Machine-learning estimates, not calculations

| compound | theory | remark | result |
|---|---|---|---|
| Fm-3m PtIn2(111) on P-3m1 HfTe2(0001) | ML-r²SCAN+rVV10 | - | work of interfacial separation 0.56 J/m^2 |
| Be (0001) on NiSi (210) (MnP structure) | ML-r²SCAN+rVV10 | this method has passed no lab check, and failed one on pairs that react | work of separation (WoS) 2.98 J/m^2 |
| Sc (0001) on Li2O (110) (antifluorite structure) | ML-r²SCAN+rVV10 | this method failed a lab check: a work of adhesion's change between two substrates | work of separation (WoS) 1.62 J/m^2 |
| antifluorite Mg2Si (110) grown on chalcopyrite ZnSnSb2 (110) | ML-r²SCAN+rVV10 | - | work of interfacial separation 1.48 J/m^2 |
| C15 ScNi2 (111) grown on cubic SrZrO3 (110) | ML-r²SCAN+rVV10 | this method failed a lab check: work of separation | work of interfacial separation 1.98 J/m^2 |
| fcc Co (100) grown on trigonal CaMg2N2 (10-11) | ML-r²SCAN+rVV10 | this method failed a lab check: work of separation | work of interfacial separation 0.95 J/m^2 |
| Fm-3m YH2(110) on R-3c LaCuO3(01-12) | ML-r²SCAN+rVV10 | - | work of interfacial separation 5.04 J/m^2 |
| cubic Ir3Ge7 (110) grown on tetragonal Cu2HgSiTe4 (110) | ML-r²SCAN+rVV10 | this method failed a lab check: work of separation | work of interfacial separation 1.3 J/m^2 |
| tetragonal Mn2Au (110) grown on rock-salt TmN (100) | ML-r²SCAN+rVV10 | this method failed a lab check: work of separation | work of interfacial separation 1.77 J/m^2 |
| delafossite PtCoO2 (01-12) grown on hexagonal Sr (0001) | ML-r²SCAN+rVV10 | - | work of interfacial separation 2.39 J/m^2 |
| P6/mmm YGa2(0001) on Pmmn Cu3Al(021) | ML-r²SCAN+rVV10 | - | work of interfacial separation 2.66 J/m^2 |
| cubic LaNi2 (111) grown on cubic YB6 (111) | ML-r²SCAN+rVV10 | - | work of interfacial separation 2.13 J/m^2 |
| Pm-3m LaCd(110) on Pm-3m SrTl(110) | ML-r²SCAN+rVV10 | - | work of interfacial separation 1.65 J/m^2 |
| cubic SrTl (110) grown on fcc Au (100) | ML-r²SCAN+rVV10 | - | work of interfacial separation 2.31 J/m^2 |
| Fd-3m Bi2Ir2O7(100) on Cmcm ZrSi(010) | ML-r²SCAN+rVV10 | - | work of interfacial separation 1.98 J/m^2 |
| cubic Ge (100) grown on tetragonal SrWO4 (101) | ML-r²SCAN+rVV10 | - | work of interfacial separation 0.45 J/m^2 |
| B2 VTc (110) grown on tetragonal Ti5Te4 (100) | ML-r²SCAN+rVV10 | - | work of interfacial separation 1.61 J/m^2 |
| Rh (111) on GaPO4 (01−12) (berlinite structure) | ML-r²SCAN+rVV10 | this method failed a lab check: a work of adhesion's change between two substrates | work of separation (WoS) 1.18 J/m^2 |
| rhombohedral PtTe (0001) grown on cubic BaSnO3 (100) | ML-r²SCAN+rVV10 | this method failed a lab check: work of separation | work of interfacial separation 0.55 J/m^2 |
| orthorhombic Pt2Ge3 (100) grown on orthorhombic ZnGeN2 (100) | ML-r²SCAN+rVV10 | this method failed a lab check: work of separation | work of interfacial separation 2.12 J/m^2 |
| tetragonal Ba2ZrO4 (001) grown on cubic MgAl2O4 (100) | ML-r²SCAN+rVV10 | - | work of interfacial separation 1.46 J/m^2 |
| orthorhombic SrSn (001) grown on tetragonal MoSi2 (101) | ML-r²SCAN+rVV10 | - | work of interfacial separation 1.57 J/m^2 |
| fcc Ni (111) grown on cubic NbO (110) | ML-r²SCAN+rVV10 | - | work of interfacial separation 2.02 J/m^2 |
| trigonal BaZnO2 (01-12) grown on SiC (100) (F-43m) | ML-r²SCAN+rVV10 | - | work of interfacial separation 3.53 J/m^2 |
| cubic RuAl (100) grown on cubic LaZn (100) | ML-r²SCAN+rVV10 | - | work of interfacial separation 4.47 J/m^2 |
| tetragonal Zr5Te4 (100) grown on marcasite-type NiSb2 (010) | ML-r²SCAN+rVV10 | - | work of interfacial separation 1.14 J/m^2 |
| Na (110) on Ga2O3 (100) (β-gallia structure) | ML-r²SCAN+rVV10 | this method failed a lab check: a work of adhesion's change between two substrates | work of separation (WoS) 0.8 J/m^2 |
| B2 TbMg (111) grown on tetragonal Nb3Si2 (110) | ML-r²SCAN+rVV10 | - | work of interfacial separation 2.98 J/m^2 |
| I4/mmm Pa(110) on Cmcm ScSi(111) | ML-r²SCAN+rVV10 | - | work of interfacial separation 2.67 J/m^2 |
| MAX-phase Ti2GaN (10-10) grown on α-Ga (111) | ML-r²SCAN+rVV10 | - | work of interfacial separation 1.92 J/m^2 |
| Pm-3m SrHg(111) on P-3m1 HfSe2(0001) | ML-r²SCAN+rVV10 | this method failed a lab check: work of separation | work of interfacial separation 1.04 J/m^2 |
| orthorhombic MoP2 (010) grown on trigonal MgI2 (01-11) | ML-r²SCAN+rVV10 | this method failed a lab check: work of separation | work of interfacial separation 0.28 J/m^2 |